Estimates for ideal, clean interfaces

ML-r2SCAN+rVV10 gives the Ni₂Si(001) (Pnma)/Sb₂TeSe₂(0001) (R3m) interface (remark: this method failed a lab check: work of separation) a work of separation of 1.22 J/m².
ML-r2SCAN+rVV10 predicts that the Ni₃Si(100) (Pm-3m)/Gd₃BiO₃(20-1) (C2/m) interface (remark: this method failed a lab check: work of separation) has a work of separation of 2.85 J/m².
ML-r2SCAN+rVV10 predicts that the Cu(110) (Fm-3m)/Au(110) (Fm-3m) interface has a work of separation of 2.83 J/m².
ML-r2SCAN+rVV10 predicts that the Al(110) (Fm-3m)/Pt₆Si₅(001) (P2₁/m) interface has a work of separation of 2.8 J/m².
ML-r2SCAN+rVV10 gives R-3m PtTe(0001) on R-3m La2GeI2(0001) (remark: this method failed a lab check: work of separation) a work of separation of 0.24 J/m².
ML-r2SCAN+rVV10 gives the MoP(10-10) (P-6m2)/Ca(110) (Fm-3m) interface a work of separation of 2.83 J/m².
ML-r2SCAN+rVV10 gives P4/mmm MnAl(201) on Pm-3m TbZn(110) a work of separation of 2.69 J/m².
ML-r2SCAN+rVV10 gives the PbTe(110) (Fm-3m)/Tm₂O₂S(0001) (P-3m1) interface a work of separation of 0.49 J/m².